Approximate values: calculated results with some random noise added.

Entry for Si in place of Ge at the interface of GaAs on Ge(001) (1.55×10¹⁴ per cm²): approximate r2SCAN relative energy (Ge site in the 7th atomic layer of Ge vs. main interface site) = about 0.1 eV.
The predicted conduction band offset ΔEc (positive if lower in the bottom layer) for a vertical ZrSeS/WTe₂ heterostructure of monolayers (remark: unreliable, as it has next to no gap), using approximate r2SCAN+rVV10 with HSE06 band edges, is about -1.13 eV.
At the approximate r2SCAN+rVV10 with HSE06 band edges level, the valence band offset ΔEv (positive if lower in the substrate) for a film of cubic PbSe (111) on hexagonal WS₂ (0001) is 0.9 eV.
The conduction band offset ΔEc (positive if lower in the bottom layer) for WSeS on PtS2, according to approximate r2SCAN+rVV10 with HSE06 band edges, is about 0.68 eV.
In this work, the pair binding energy (positive if bound) for (Oᵢ-Oᵢ)⁴⁻ formed from Oᵢ²⁻ + Oᵢ²⁻ for the O self-interstitial paired with the O self-interstitial in sapphire (Al₂O₃) (remark: O_i–O_i(-4) may not be converged) at the approximate r2SCAN level is 0.4 eV.
The conduction band offset ΔEc (positive if lower in the first layer) for the Si₁₋ₓGeₓ (x = 0.4375)/Si₁₋ₓSnₓ (x = 0.09375) interface, strained to Si₀.₇₅Ge₀.₂₅ (110), according to approximate HSE06 + spin-orbit coupling, is about 0.26 eV.
The transfer energy from bulk Si to bulk Si₀.₇₅Ge₀.₂₅ that approximate r2SCAN assigns to the Si₀.₇₅Ge₀.₂₅/Si(001) interface containing F interstitials (1.69×10¹⁴ per cm²) (remark: the alloy is an ordered stand-in) is about 0.0 eV.
For Cr in Ti at 450 K, we find the approximate r2SCAN GB segregation free energy to be about -0.08 eV.
Question: For a C dopant on an O site paired with a Ti dopant on a Zr site in monoclinic ZrO₂, what is the pair binding energy (positive if bound) for Fermi level in the middle of the gap in approximate HSE06? Answer: about 0.90 eV.
Approximate r2SCAN grain boundary segregation energy for the lowest-energy site for F in Rh at 550 K: about -1.60 eV.
In the case of a film of ferroelectric orthorhombic HfO₂ (210) on wurtzite-derived Zn₂PN₃ (100), the valence band offset ΔEv (positive if lower in the substrate) from approximate r2SCAN+rVV10 with HSE06 band edges is -1.3 eV.
For reference, the approximate HSE06 transition level ε(0/1+) measured from the VBM for a Na dopant on a Mg site paired with the O vacancy in MgO is about 3.04 eV.
Q: What is the approximate HSE06 transition level ε(2−/0) measured from the VBM for an As dopant on a Si site paired with a P dopant on a Si site in quartz (SiO₂) (P3₂21) (remark: the host may rearrange around As_Si–P_Si(0); the host may rearrange around As_Si–P_Si(-2))? A: 7.1 eV.
The short answer is that the approximate HSE06 2D migration barrier in the (0 1 0) plane for Sb migration by the interstitial mechanism in HfZrO4 (Pc, ordered ferroelectric, charge +5) (remark: The r2SCAN search in the smaller supercell gave a path whose top lies 0.3 eV above this path's highest saddle in that same cell; In r2SCAN the search met a form with two or more host atoms on other elements' sites, 2.4 eV under the path's top) is about 2.86 eV.
